## As₂Ca₄Te (I4̄2d)
ML-r²SCAN+rVV10 results
electron mass (along c): 1.19 m_e

## AgGa5S8 (C2)
ML-r²SCAN+rVV10 results
elastic constant (C66): 32.3 GPa

## AlO₃Rh (R3̄), at 300 K
ML-r²SCAN+U results
median speed (heat carriers): 4.55 km/s

## Cs₈Se₁₂TiZr₃ (Cc)
ML-r²SCAN+rVV10 results
hole mass (along c): 5.4 m_e

## CaCuF₁₂VZn₂ (P3̄1c)
ML-r²SCAN+U shifted to the HSE06 gap results
refractive index at 589 nm (across c): 1.58

## I4/mmm MoSi2(101) on C2/m In2O3(100)
ML-r²SCAN+rVV10 with HSE06 band edges results
remark: this method failed a lab check
hole barrier: 3.11 eV

## YIr3B2 (P6/mmm), neutral Y vacancy, Y-rich
ML-r2SCAN meta-GGA results
change of net moment: 0.00 μB

## IrPdTi₆ (Pm3̄)
ML-r2SCAN meta-GGA results
transverse sound speed: 2.55 km/s

## BNaO₄Zn₂ (I4̄2m)
ML-r2SCAN meta-GGA results
gap slope with pressure: 32 meV/GPa

## CuHO₅STl (P2₁/m)
ML-r²SCAN and HSE06 results
ionic permittivity: 11.4

## Al₂BaO₇Sb₂ (R32), Br_O, in the growth that favours it most
ML-r²SCAN with HSE06 band edges results
remark: further charges may be stable
formation energy with Fermi level at valence band top (charge -1): 6.29 eV

## Hg2TeO4 (C2/c)
ML-r²SCAN+rVV10 shifted to the HSE06 gap results
birefringence at long wavelengths: 0.27

## Sb₂Zn (Pna2₁)
ML-r2SCAN meta-GGA results
vibrational free energy (50 K): 22.3 meV/atom

## Sr4YW4O16 (P21)
ML-r²SCAN+U shifted to the HSE06 gap results
refractive index at 589 nm: 2.17

## Li5Mg3Al4H5C3O20 (P21)
ML-r2SCAN meta-GGA results
electronic polarisability: 29.4 Å³ per formula unit

## GeO₃Se (Pm3̄m)
ML-r2SCAN meta-GGA results
Debye temperature of the mean phonon frequency: 619 K

## PdYbZn (P6̄2m)
ML-r2SCAN meta-GGA results
states at Fermi level with spin-orbit coupling: 1.32 per eV per atom

## As₂BRb₃ (C2/c)
ML-r²SCAN+rVV10 and r²SCAN results
strongest infrared line's intensity: 922 km/mol

## AgAlZn₂ (R3̄m)
ML-r2SCAN meta-GGA results
reflectance (450 nm): 79.5 %

## CaGeNi₂ (P6₃/mmc)
ML-r2SCAN meta-GGA results
cohesive energy with spin-orbit coupling: 4.17 eV/atom

## La₅MnSi₃Y₄Zr (C2)
ML-r2SCAN meta-GGA results
hydrostatic bulk modulus: 50 GPa

## F₄NiZn (P2₁/c)
ML-r2SCAN meta-GGA results
cohesive energy: 4.01 eV/atom

## Cl₉CsK₂Sb₂ (P3̄)
ML-r²SCAN + spin-orbit coupling results
r2SCAN gap with the coupling: 2.67 eV

## AuBr₁₆Li₅Si₂ (P4/mcc)
ML-r²SCAN+rVV10 shifted to the HSE06 gap results
refractive index at long wavelengths: 2.06